# Machine-learning estimates for known or invented materials (not simulated directly)

ML-r2SCAN meta-GGA run on NiGaV₃Se₈ in R3m finished: estimated band gap = 0.00 eV
ML-r2SCAN meta-GGA run on Bi3In5O12 in Cmm2 finished: mh* = 5.1 m0